Task: estimate the ML-HSE06 hybrid DFT result for Se incorporated on the P sublattice in P2PtSi3 (P1) (remark: further charges may be stable).
Answer: (0/+1) CTL above the VBM 0.97 eV

Task: estimate the ML-DD-RSH-CAM result for a Sn vacancy in Ca2S4Sn (Cmm2) (remark: further charges may be stable).
Answer: (0/+1) CTL above the VBM 1.53 eV

Task: estimate the ML-r2SCAN meta-GGA result for a (10-2)-oriented surface of Bi7N5P8Si6 (P2/m).
Answer: surface formation energy 0.32 J m-2

Task: estimate the ML-r2SCAN+rVV10 result for Ba2(C2O4)2·7H2O (C2/c).
Answer: formation energy per atom -1.43 eV/atom

Q: What does an ML model of a dielectric-dependent hybrid with spin–orbit coupling give for SrHf0.5Ti0.5O3/LaAlO3 on a (001) AgNbO3 substrate (remark: this method failed a lab check)?
A: The Ev(SrHf0.5Ti0.5O3) - Ev(LaAlO3) is -0.23 eV.

Task: estimate the ML-r2SCAN meta-GGA result for the barium–indium anti-site defect pair in Ba4In2N (I4_1/amd) (charge: 0).
Answer: close anti-site pair energy 1.92 eV

Q: What does ML-RPBE give for a (010)-oriented surface of nickel(II) molybdate (NiMoO4) (P2/c)?
A: The nitrogen adsorption energy calculated with the RPBE functional is 2.62 eV.

Q: What does ML-r2SCAN+rVV10 give for Ir5P2S20Sb3 (I4_1/amd)?
A: The formation energy per atom is -0.40 eV/atom.

Q: What does ML-r2SCAN meta-GGA give for a (100)-oriented surface of Ir2Si (Pnma)?
A: The E_vac − EF is 4.89 eV.

Q: What does ML-r2SCAN meta-GGA give for Bi8Mg3Nd4 (I-42m) (remark: 4f levels left out)?
A: The predicted Eg is 0.00 eV.

Task: estimate the ML-revTPSS result for OZn2Zr3 (P4_132).
Answer: formation energy per atom -1.13 eV/atom

Q: What does ML-r2SCAN meta-GGA give for a (210)-oriented surface of titanium nickel stannide (TiNiSn) (Pnma)?
A: The surface formation energy is 1.45 J m-2.

Q: What does ML-r2SCAN+rVV10 give for AgCdGaTe3 (C222_1)?
A: The K0 is 46.3 GPa.

Q: What does ML-r2SCAN meta-GGA give for amorphous scandium silicon tantalum aluminum oxide (Si/(Sc+Si+Ta+Al) = 0.31, Ta/(Sc+Si+Ta+Al) = 0.17, Al/(Sc+Si+Ta+Al) = 0.11) (remark: a learned potential made the glass)?
A: The energy of formation is -3.22 eV/atom.

Q: What does ML-r2SCAN with hybrid band edges give for Zr0.5Ho0.5O1.27N0.32/GaN (remark: a learned potential made the glass; this method failed a lab check; 4f levels left out)?
A: The conduction-band offset ΔEc (Zr0.5Ho0.5O1.27N0.32 relative to GaN) is 1.10 eV.

Task: estimate the ML-r2SCAN meta-GGA result for a (100)-oriented surface of Ge2MgO5 (Pnma) (from the bulk band edges).
Answer: E_vac − E_VBM 7.75 eV

Task: estimate the ML-r2SCAN, quasi-harmonic to first order result for FePt5Sn6 (Immm).
Answer: mean linear thermal expansion coefficient at 300 K from r2SCAN 11.9 10⁻⁶/K

Q: What does ML-r2SCAN meta-GGA give for Rh alloyed with Cd (T = 900 K)?
A: The Gibbs energy of GB segregation is -0.58 eV.

Task: estimate the ML-r2SCAN+rVV10 result for FeGa3(001) deposited on β-W(100) (remark: this method failed a lab check).
Answer: W_sep 4.56 J m-2

Q: What does ML-r2SCAN+rVV10 give for a-SiYCaON (31.2 at.% Si, 5.9 at.% Y, 2.4 at.% Ca, 34.5 at.% O and 26 at.% N) (remark: a learned potential made the glass)?
A: The elastic modulus is 131 GPa.

Q: What does ML-HSE06 hybrid DFT give for O24SrW8 (I-42m)?
A: The predicted Eg is 0.00 eV.

Q: What does ML-r2SCAN and r2SCAN+rVV10 give for Al4Hg3Mg6O3S14Sn2 (Cmc2_1)?
A: The optical dielectric constant is 5.22.

Q: What does ML-r2SCAN meta-GGA give for B8Ta3V (P6/mmm)?
A: The predicted Eg is 0.00 eV.

Q: What does ML-r2SCAN meta-GGA give for B4Mg5Na2Sb8 (C222)?
A: The formation energy per atom is -0.15 eV/atom.